Task: estimate the ML-r2SCAN+rVV10 with HSE06 band edges result for 1L WS2/IrO2(110) (remark: this method failed a lab check).
Answer: Schottky barrier to the conduction band 1.56 eV

Q: What does ML-r2SCAN+rVV10 with HSE06 band edges give for 1L WSSe (Se side down)/Ta(110) (remark: this method failed a lab check)?
A: The Schottky barrier to the conduction band is 0.94 eV.

Q: What does ML-r2SCAN+rVV10 with HSE06 band edges give for monolayer SnS on RuO2(110) (remark: this method failed a lab check)?
A: The Schottky barrier to the conduction band is 1.25 eV.

Task: estimate the ML-r2SCAN+rVV10 with HSE06 band edges result for 1L BiOI/As(01-12) (remark: this method failed a lab check).
Answer: Schottky barrier to the conduction band -0.21 eV

Q: What does ML-r2SCAN+rVV10 with HSE06 band edges give for 1L MoS2/Mo(111) (remark: this method failed a lab check)?
A: The Schottky barrier to the conduction band is 0.72 eV.

Task: estimate the ML-r2SCAN+rVV10 with HSE06 band edges result for 1L WSSe (S side down)/Rh(110) (remark: this method failed a lab check).
Answer: Schottky barrier to the conduction band 0.77 eV

Task: estimate the ML-r2SCAN+rVV10 with HSE06 band edges result for 1L SnS/Rh(110) (remark: this method failed a lab check).
Answer: Schottky barrier to the conduction band 0.74 eV

Q: What does ML-r2SCAN+rVV10 with HSE06 band edges give for 1L arsenene/Ga(010) (remark: this method failed a lab check)?
A: The Schottky barrier to the conduction band is 0.72 eV.